Output of a DFT surrogate for known or invented materials (not first-principles results)

When ScZn on an InP(110) substrate is calculated with ML-r2SCAN, the interfacial energy is -1.00 J/m².
When Pt2Sn3 on an InAlAs2(110) substrate is calculated with ML-r2SCAN, the interfacial energy is 0.69 J/m².